Estimates, from a fitted model

# ML-estimated second-order elastic constant C11 [GPa]
MgCrO2 | 270
BaCoClF$_{4}$ | 76
CaYb$_{3}$Co$_{3}$Si$_{6}$B$_{15}$ | 350
Tb3Mg2Ni13 (R-3m) | 200
CdCoAg | 140
Pr2Ni17 | 220
MgSn(InSe$_{3}$)$_{2}$ | 64
CrBeRh | 340
WCoCu | 360
Br$_{3}$NaCr$_{2}$O$_{8}$ | 47
Co$_{3}$Al$_{2}$(GeO$_{4}$)$_{3}$ | 290
Cs$_{6}$Ce$_{3}$H$_{2}$Br$_{20}$ | 25
Mg$_{0.05}$Cu$_{0.95}$S | 100
rubidium hexabromoplatinate | 20
Mg3CoSb2O9 | 270
Mo$_{3}$Sb$_{2.58}$Te$_{4.42}$ | 120
TbC4Sb12 | 110
Sr(HO)$_{2}$ | 90
CaZn$_{3}$In$_{2}$Te$_{3}$S$_{4}$ | 74
Eu$_{0.96}$Mn$_{0.04}$ | 20
HI0.8Br0.2 | 10
RhNbV | 320
YNi$_{2}$B$_{2}$C$_{0.3}$N$_{0.7}$ | 300
cubic ordered In$_{0.25}$Ga$_{0.75}$As (F$\bar{4}$3m) | 100